Surrogate-model predictions

I4/mcm Cr5B3(101) on Im-3m W(110) by surrogate r2SCAN+rVV10 -> work of separation 5.82 J/m²
tetragonal Cu2CdSiTe4(001) deposited on trigonal SrMg2As2(10-11) by surrogate r2SCAN+rVV10 -> work of separation 0.62 J/m²
D03 Fe3Al(111) deposited on cubic GaAs(111)A by surrogate r2SCAN+rVV10 (remark: this method failed a lab check: work of separation) -> work of separation 2.68 J/m²
Pnma Ca3SiO(100) on Fm-3m Na2Se(110) by surrogate r2SCAN+rVV10 -> work of separation 0.77 J/m²